Machine-learning estimates, not calculations

With ML-estimated r2SCAN+rVV10, we obtain for Im-3m Nb(110)/P4<sub>2</sub>/mnm TaO<sub>2</sub>(110) a work of separation of 2.77 J/m^2.